ML estimates (not first-principles results):

With ML-PBEsol, we obtain for TiGa3 intermetallic (I4/mmm) a phonon-limited resistivity at 300 K of 12.5 μΩ cm. With ML-r²SCAN with HSE06's shift, we obtain for glassy Ag12Se88 (at.%) (remark: a learned potential made the glass; this method failed a lab check) an estimated Tauc gap of 0.91 eV.